The accepted ML-estimated heat conductivity of terbium thallium selenide (TbTlSe2) is 0.0142 W/(cm K).
The accepted ML-estimated heat conductivity of PbSmSeO is 0.0171 W/(cm K).
The accepted ML-estimated heat conductivity of sodium gallium sulfide (NaGaS2) (Pna21) is 0.0153 W/(cm K).
The accepted ML-estimated heat conductivity of AgAsGa2Se2 is 0.00314 W/(cm K).
The accepted ML-estimated heat conductivity of MgO4Se is 0.113 W/(cm K).
The accepted ML-estimated heat conductivity of Ca5Na2Sb2O3 is 0.0319 W/(cm K).
The accepted ML-estimated heat conductivity of barium chromium tungsten oxide (Ba2CrWO6) is 0.0224 W/(cm K).
The accepted ML-estimated heat conductivity of strontium lutetium tantalum oxide (Sr2LuTaO6) is 0.0301 W/(cm K).